Approximate values from a learned model

ML-r²SCAN+rVV10 and r²SCAN predicts that Sr5Ga2P6 (space group Pbam) has a Fröhlich electron-phonon coupling parameter for holes of 0.94.
ML-r²SCAN+rVV10 gives SrTh3RuPb4S5 (space group Pm-3m) a magnetization M of 0.000 Bohr magnetons per atom.